Estimates for ideal, clean interfaces

crystal & method & remark & result \\
\hline
I4$_{1}$/amd YSi$_{2}$(101) covered by P6$_{3}$/mmc AuSn(0001) & ML-r2SCAN+rVV10 & - & work of separation per unit area 2.26 J/m2 \\
P6$_{3}$/mcm Nb$_{5}$N$_{6}$(0001) covered by Pnnm CuSe$_{2}$(101) & ML-r2SCAN+rVV10 & - & work of separation per unit area 2.46 J/m2 \\
P42/nmc ZrO2(100) on Ia-3 Dy2O3(110) & ML-r2SCAN+rVV10 & - & work of separation per unit area 3.14 J/m2 \\
Fm$\bar{3}$m YH$_{2}$(111) covered by P4/nmm ZrSiS(001) & ML-r2SCAN+rVV10 & - & work of separation per unit area 1.24 J/m2 \\
P6/mmm LaGa2(10-11) on R-3m Ge4As2Te7(0001) & ML-r2SCAN+rVV10 & this method failed a lab check: work of separation & work of separation per unit area 0.9 J/m2 \\
Cmcm YSi(001) on P63/mmc SrIn2P2(0001) & ML-r2SCAN+rVV10 & this method failed a lab check: work of separation & work of separation per unit area 1.71 J/m2 \\
film of Al(001) on rutile-structured GeO$_{2}$(110) & ML-r2SCAN+rVV10 & this method failed a lab check: a work of adhesion's change between two substrates & interface separation energy 1.44 J/m2 \\
P4$_{2}$/mnm GeO$_{2}$(110) covered by P6/mmm VB$_{2}$(10$\bar{1}$2) & ML-r2SCAN+rVV10 & this method failed a lab check: work of separation & work of separation per unit area 2.18 J/m2 \\
F$\bar{4}$3m InAs(110) covered by Fddd Sc$_{2}$Se$_{3}$(001) & ML-r2SCAN+rVV10 & - & work of separation per unit area 0.47 J/m2 \\
film of Ce(001) on rutile-structured SiO$_{2}$(100) & ML-r2SCAN+rVV10 & this method failed a lab check: a work of adhesion's change between two substrates & interface separation energy 1.13 J/m2 \\
I$\bar{4}$ Ni$_{3}$P(100) covered by Im$\bar{3}$m Ra(110) & ML-r2SCAN+rVV10 & - & work of separation per unit area 2.09 J/m2 \\
Fd$\bar{3}$m YRh$_{2}$(100) covered by Fd$\bar{3}$m Bi$_{2}$Ir$_{2}$O$_{7}$(100) & ML-r2SCAN+rVV10 & - & work of separation per unit area 4.51 J/m2 \\
R-3m MgAl2Se4(0001) on I4/mmm Sr3Ti2O7(001) & ML-r2SCAN+rVV10 & - & work of separation per unit area 0.28 J/m2 \\
Pmmn TaNi$_{3}$(010) covered by P$\bar{6}$m2 NbN(10$\bar{1}$1) & ML-r2SCAN+rVV10 & - & work of separation per unit area 4.3 J/m2 \\
C2/c BiO2(100) on P63/mmc Al5C3N(0001) & ML-r2SCAN+rVV10 & - & work of separation per unit area 0.93 J/m2 \\
Pm$\bar{3}$n Mo$_{3}$Ge(100) covered by Fm$\bar{3}$m TaN(100) & ML-r2SCAN+rVV10 & - & work of separation per unit area 3.38 J/m2 \\
Fm-3m HgF2(111) on C2/c BiVO4(010) & ML-r2SCAN+rVV10 & - & work of separation per unit area 0.71 J/m2 \\
Fd$\bar{3}$m Si(110) covered by P4/mmm MnIr(112) & ML-r2SCAN+rVV10 & this method failed a lab check: work of separation & work of separation per unit area 3.93 J/m2 \\
I4/mmm Sr$_{2}$ZnN$_{2}$(110) covered by P6$_{3}$/mmc MoS$_{2}$(0001) & ML-r2SCAN+rVV10 & - & work of separation per unit area 0.5 J/m2 \\
Pnma Ca$_{3}$SiO(110) covered by P6$_{3}$/mmc La(0001) & ML-r2SCAN+rVV10 & this method failed a lab check: work of separation & work of separation per unit area 1.37 J/m2 \\
Fm$\bar{3}$m YH$_{2}$(110) covered by Fm$\bar{3}$m Au(110) & ML-r2SCAN+rVV10 & - & work of separation per unit area 2.42 J/m2 \\
P4$_{2}$/mnm TaO$_{2}$(110) covered by P2$_{1}$/m NbSe$_{3}$(001) & ML-r2SCAN+rVV10 & - & work of separation per unit area 0.87 J/m2 \\
R$\bar{3}$m BaTiF$_{6}$(10$\bar{1}$0) covered by Im$\bar{3}$m K(100) & ML-r2SCAN+rVV10 & this method failed a lab check: work of separation & work of separation per unit area 0.81 J/m2 \\
P$\bar{6}$m2 LiPd(10$\bar{1}$1) covered by P6$_{3}$/mmc Tm(10$\bar{1}$1) & ML-r2SCAN+rVV10 & - & work of separation per unit area 2.52 J/m2 \\